non-crystalline Ge43As19Se38; ML-r²SCAN+D3 (remark: a learned potential made the glass); predicted electronic band gap ignoring tail states 1.33 eV
Co2YSn (#225), single Sn ↔ Y site swap, charge: 0; ML-r²SCAN; formation energy of a pair of neighbouring anti-site defects 2.43 eV
Zn2Sn2NaP3 (C2), (10-1) surface, from the bulk band edges; ML-r²SCAN+rVV10; valence band maximum below the vacuum level 4.48 eV
La3AlTe6 (#18); ML-HSE06+D3; predicted band gap 1.03 eV
SrBeGeO4 (I-4); ML-r²SCAN; average electron effective mass 0.49 m_0
rhombohedral NiBr2(0001) contacted by 3C-Ag(111); ML-r²SCAN+rVV10 with HSE06 band edges (remark: this method failed a lab check); n-type Schottky barrier 1.00 eV
cubic PbF2(111) covered by monoclinic YTaO4(010); ML-r²SCAN+rVV10 with HSE06 band edges; valence band offset (film relative to the substrate) -0.17 eV
cubic TiW(110) [bcc (110)]/face-centered cubic Al(100); ML-r²SCAN+rVV10 (remark: this method failed a lab check); work of separation (WoS) 3.92 J/m²